Estimates, from a fitted model

For each compound: ML-estimated elastic constant C13 [gigapascals]; ML-estimated incompressibility [gigapascals]; ML-estimated thermal conductivity [W/(cm K)]; ML-estimated enthalpy of formation [eV/atom]; ML-estimated Debye temperature θ_D [K]
germanous oxide = 10.7 39.6 0.064 -1.41 380
CaCd2 = 28.0 41.1 0.342 -0.32 221
CsMgNO4 [P63] = 21.0 33.5 0.0135 -1.58 279
Lu1 N2 [I4/mmm] = 74 178 0.163 -1.11 391
Gd1 Ir3 = 138 200 0.115 -0.56 201
K2Ti3Se7 = 15.5 29.9 0.0096 -1.33 194
Ge2 Mn1 [P6_422] = 29.6 94 0.107 -0.07 400
Ca1 Ti2 = 32.3 55 0.186 0.05 318
Er0.5Ce0.5 [P6_3/mmc] = 16.9 31.4 0.095 -0.06 146
Ce0.15Zr0.85O2 = 88 162 0.0411 -3.77 515